# Values estimated by a neural network for possibly hypothetical materials (not first-principles results)

Calculations on ZnFeS2 (space group P-4m2) with ML-HSE06 hybrid DFT yield an ε∞ of 5.79. Calculations on the interface between RhSn₂ and GaAs (001) with ML-r2SCAN meta-GGA yield an interface energy of 0.92 J/m2. With ML-r2SCAN meta-GGA, we obtain for the (110) surface of YErIn2CoPt (space group P4/nbm) a surface energy per unit area of 1.26 J/m2. Calculations on Al1 Na1 Se3 Zn1 (space group P3m1, No. 156) with ML-r²SCAN+rVV10 yield an effective mass of holes of 0.93 m0. Calculations on the (100) surface of In4 Pt1 Rh3 (space group I4/mmm, No. 139) with ML-r2SCAN meta-GGA yield a surface energy per unit area of 1.09 J/m2. With ML-r2SCAN meta-GGA, we obtain for Al5 Cd1 Li1 Te10 Zn1 (space group Cmc2₁, No. 36) a shear modulus of elasticity of 16.6 GPa. With ML-r²SCAN+rVV10, we obtain for LiSbSe2 (space group Pnma) an estimated energy band gap of 1.51 eV. With ML-r2SCAN meta-GGA, we obtain for Cu2 Ni5 (space group C2/c, No. 15) a Drude plasma frequency of 5.13 eV. With ML-r2SCAN meta-GGA, we obtain for Co₇₄Mo₇B₅P₁₄ glass (remark: a learned potential made the glass; the modulus is about 15% above a fully relaxed glass's) a Young's modulus of 166 GPa. With ML-r2SCAN meta-GGA, we obtain for Bi2 F8 Sr1 (space group C2/m, No. 12) a conduction-band effective mass of 1.23 m0. Calculations on the (210) surface of Mg21 N24 Sc1 Sr3 Y7 (space group Pnma, No. 62) with ML-r2SCAN meta-GGA yield a surface energy per unit area of 1.40 J/m2. Calculations on C4 O4 Ta8 Ti3 Y4 (space group P4mm, No. 99) with ML-GGA-PBEsol yield an estimated energy band gap of 0.00 eV. Calculations on the (101) surface of Ge2 O7 Sm2 (space group C2/m, No. 12) (from the bulk band edges) with ML-HSE06 hybrid DFT (remark: 4f levels left out) yield an IP of 7.74 eV. Calculations on the V_K defect in Dy1 K3 Nb2 O8 (space group P-3m1, No. 164) with ML-r²SCAN with HSE06 band edges (remark: further charges may be stable; 4f levels left out) yield an acceptor ionization energy (0/1−) of 1.27 eV. Calculations on Ge2 In2 O7 (space group Fd-3m, No. 227) with ML-r²SCAN and HSE06 yield an ε∞ of 4.07. Calculations on Ag1 Cl6 In1 Po1 (space group P312, No. 149) with ML-r²SCAN+rVV10 yield a conduction-band effective mass of 0.87 m0. With ML-r2SCAN meta-GGA, we obtain for B2 Co2 Ru1 Zn1 (space group Cmmm, No. 65) a formation enthalpy of -0.16 eV atom⁻¹. Calculations on Fe₆₁Co₂₆Zr₈B₅ glass with ML-r2SCAN meta-GGA (remark: a learned potential made the glass; the modulus is about 15% above a fully relaxed glass's) yield a Young's modulus of 143 GPa. With ML-r²SCAN+rVV10 with HSE06 band edges, we obtain for Ba₂MgWO₆ (100) deposited on InP (110) a valence band step from the substrate to the film of -1.87 eV. Calculations on RaSm2O4 (space group Pnma) with ML-r2SCAN meta-GGA yield a total (electronic + ionic) dielectric constant of 21.1. Calculations on Cr1 Fe1 O4 Zn1 (space group P2₁/m, No. 11) with ML-r²SCAN+U yield an estimated energy band gap of 1.78 eV. Calculations on the (131) surface of Bi3 Ca1 O6 (space group C2/m, No. 12) with ML-r²SCAN+rVV10 yield a surface energy per unit area of 0.51 J/m2. Calculations on Ga4 In1 Pt1 (space group P2₁/m, No. 11) with ML-r2SCAN meta-GGA yield a formation enthalpy of -0.25 eV atom⁻¹. Calculations on amorphous (Ta₂O₅)₀.₃₉₉(TiO₂)₀.₂₇₅(SiO₂)₀.₂₇₅(Al₂O₃)₀.₀₅₁ with ML-r²SCAN with HSE06's shift (remark: a learned potential made the glass; this method failed a lab check) yield an estimated band gap energy by the Tauc method of 4.50 eV. With ML-r2SCAN meta-GGA, we obtain for an amorphous SiO₂/HfO₂ stack with an oxide layer whose cations are 50% samarium and 50% tellurium (remark: a learned potential made the glass; this method failed a lab check; the HfO2 is largely crystalline) a threshold voltage shift of -0.532 V. Calculations on an amorphous SiO₂/HfO₂ stack with an oxide layer whose cations are 75% tellurium and 25% yttrium with ML-r2SCAN meta-GGA (remark: a learned potential made the glass; this method failed a lab check; the HfO2 is largely crystalline) yield a threshold voltage shift of -0.692 V. Calculations on Ni₅₄Co₂₅Ge₂P₁₉ glass with ML-r2SCAN meta-GGA (remark: a learned potential made the glass) yield a formation energy E_f of -0.19 eV atom⁻¹. With ML-r2SCAN meta-GGA, we obtain for NiV3S6 (space group P6322) a bulk modulus K of 79 GPa. With ML-r²SCAN with HSE06 band edges, we obtain for the interface between ScAu and Ge (001) (remark: this method failed a lab check) a barrier height ΦBn of 0.25 eV. With ML-r²SCAN+rVV10 with HSE06 band edges, we obtain for an IrGe (011)/InAs (110) Schottky contact (remark: this method failed a lab check) a barrier height ΦBn of -0.28 eV. With ML-r2SCAN meta-GGA, we obtain for amorphous SiO2/HfO2 with an oxide layer of 75% Mo and 25% V (remark: a learned potential made the glass; this method failed a lab check; the HfO2 is largely crystalline) a threshold voltage shift of -0.240 V. With an ML model of a dielectric-dependent hybrid + spin-orbit coupling, we obtain for the Y₀.₅La₀.₅GaO₃/YScO₃ heterojunction grown on YScO₃(001) (remark: this method failed a lab check) a valence band step from the second layer to the first layer of -0.13 eV.